Surrogate-model predictions

Task: estimate the ML-estimated r2SCAN+rVV10 result for P4/nmm LaCuOS(102) on F-43m GaAs(110).
Answer: work of separation W_sep 0.9 J/m2

Q: What does ML-estimated r2SCAN+rVV10 give for rhombohedral RbSmSe2(0001) with a cubic CdSe(110) overlayer?
A: The work of separation W_sep is 0.2 J/m2.

Task: estimate the ML-estimated r2SCAN+rVV10 result for tetragonal VNi3(112) with a cubic Pd3Sn(111) overlayer.
Answer: work of separation W_sep 3.7 J/m2

Q: What does ML-estimated r2SCAN+rVV10 give for orthorhombic Ag2BaSnS4(001) with a ferroelectric orthorhombic HfO2(100) overlayer?
A: The work of separation W_sep is 0.6 J/m2.

Q: What does ML-estimated r2SCAN+rVV10 give for Fm-3m Al(111) on Pm-3m ErMg(111)?
A: The work of separation W_sep is 2.3 J/m2.

Q: What does ML-estimated r2SCAN+rVV10 give for marcasite-type NiSb2(101) with a cubic TiIr3(111) overlayer?
A: The work of separation W_sep is 2.6 J/m2.

Q: What does ML-estimated r2SCAN+rVV10 give for trigonal CaMg2N2(0001) with a fluorite-type PrH2(111) overlayer (remark: this method failed a lab check: work of separation)?
A: The work of separation W_sep is 0.8 J/m2.

Q: What does ML-estimated r2SCAN+rVV10 give for hexagonal K3Bi(10-10) with a cubic ScPdSb(110) overlayer?
A: The work of separation W_sep is 0.7 J/m2.

Task: estimate the ML-estimated r2SCAN+rVV10 result for tetragonal AgInSe2(101) with a TiO2(110) [P4_2/mnm] overlayer.
Answer: work of separation W_sep 0.6 J/m2

Task: estimate the ML-estimated r2SCAN+rVV10 result for C15 MgCu2(110) with a C15 ScNi2(100) overlayer.
Answer: work of separation W_sep 3.3 J/m2

Q: What does ML-estimated r2SCAN+rVV10 give for cubic Ge(100) with an orthorhombic KAs(001) overlayer?
A: The work of separation W_sep is 0.7 J/m2.

Task: estimate the ML-estimated r2SCAN+rVV10 result for rhombohedral Ni3C(10-14) with a cubic PtSn2(110) overlayer.
Answer: work of separation W_sep 3.3 J/m2

Task: estimate the ML-estimated r2SCAN+rVV10 result for fcc Rh(111) with a hexagonal NbSi2(0001) overlayer.
Answer: work of separation W_sep 5.4 J/m2

Task: estimate the ML-estimated r2SCAN+rVV10 result for bcc Mo(110) with a tetragonal MoO2(101) overlayer.
Answer: work of separation W_sep 3.4 J/m2

Task: estimate the ML-estimated r2SCAN+rVV10 result for tetragonal ZrH2(112) with a hexagonal Sr(10-11) overlayer.
Answer: work of separation W_sep 1.4 J/m2

Task: estimate the ML-estimated r2SCAN+rVV10 result for tetragonal Zr5Te4(100) with a bcc Nb(100) overlayer.
Answer: work of separation W_sep 1.9 J/m2

Q: What does ML-estimated r2SCAN+rVV10 give for V(110) on Ca-terminated CaTiO3(010) (remark: this method failed a lab check: a work of adhesion's change between two substrates)?
A: The work of separation W_sep is 1.7 J/m2.

Q: What does ML-estimated r2SCAN+rVV10 give for rhombohedral FeBO3(10-11) with an orthorhombic SrCaSi(100) overlayer?
A: The work of separation W_sep is 2.2 J/m2.

Q: What does ML-estimated r2SCAN+rVV10 give for Fm-3m LiCl(100) on P-4m2 Ga2AsP(001) [zincblende (100)]?
A: The work of separation W_sep is 0.3 J/m2.

Q: What does ML-estimated r2SCAN+rVV10 give for δ-ZnCl2(010) with a trigonal TiTe2(0001) overlayer (remark: this method failed a lab check: work of separation)?
A: The work of separation W_sep is 0.2 J/m2.

Q: What does ML-estimated r2SCAN+rVV10 give for monoclinic CuAl(11-2) with a CrB-type TaB(001) overlayer?
A: The work of separation W_sep is 4.1 J/m2.

Q: What does ML-estimated r2SCAN+rVV10 give for cubic Si(111) with a rhombohedral Bi2Te2Se(0001) overlayer?
A: The work of separation W_sep is 0.9 J/m2.

Q: What does ML-estimated r2SCAN+rVV10 give for rhombohedral NaRhO2(10-14) with a cubic PbS(100) overlayer?
A: The work of separation W_sep is 1 J/m2.

Q: What does ML-estimated r2SCAN+rVV10 give for Na(110) on YOF(0001) (remark: this method failed a lab check: a work of adhesion's change between two substrates)?
A: The work of separation W_sep is 0.5 J/m2.

Task: estimate the ML-estimated r2SCAN+rVV10 result for cubic BAs(111)B with an orthorhombic BaAu2P4(011) overlayer.
Answer: work of separation W_sep 1.6 J/m2

Task: estimate the ML-estimated r2SCAN+rVV10 result for Fm-3m RbF(100) on F-43m CdTe(110).
Answer: work of separation W_sep 0.3 J/m2

Q: What does ML-estimated r2SCAN+rVV10 give for bcc Li(110) with a B2 PrMg(110) overlayer?
A: The work of separation W_sep is 1.2 J/m2.

Task: estimate the ML-estimated r2SCAN+rVV10 result for perovskite CaSnO3(100) with a WC-type MoP(0001) overlayer (remark: this method failed a lab check: work of separation).
Answer: work of separation W_sep 3.1 J/m2

Q: What does ML-estimated r2SCAN+rVV10 give for foordite SnNb2O6(001) with a trigonal Ti2O(10-10) overlayer (remark: this method failed a lab check: work of separation)?
A: The work of separation W_sep is 3.4 J/m2.

Task: estimate the ML-estimated r2SCAN+rVV10 result for C2/m Pt3Si(10-1) on Fm-3m SrF2(110) (remark: this method failed a lab check: work of separation).
Answer: work of separation W_sep 1 J/m2

Task: estimate the ML-estimated r2SCAN+rVV10 result for PbFCl-type BaHBr(001) with a cubic BaF2(110) overlayer.
Answer: work of separation W_sep 0.3 J/m2

Q: What does ML-estimated r2SCAN+rVV10 give for stannite Cu2CdSnTe4(101) with a tetragonal Ba4As2O(110) overlayer?
A: The work of separation W_sep is 1.1 J/m2.